Estimated by a model fitted to DFT

ZrRu(110)/ditantalum nitride (0001) was studied in ML-predicted r2SCAN+rVV10, where its separation work equals 4.68 J m-2.
Pmn21 Cu2CdSiS4(110) on Fm-3m BaS(100) was studied in ML-predicted r2SCAN+rVV10, where its separation work equals 0.47 J m-2.
Within ML-predicted r2SCAN+rVV10, RbPrSe2(0001)/indium nitride (10-10) is found to have a separation work of 0.54 J m-2.
Pnma Ru4Si3(010) on P63/mmc AlTi4N3(0001) was studied in ML-predicted r2SCAN+rVV10, where its separation work equals 5.3 J m-2.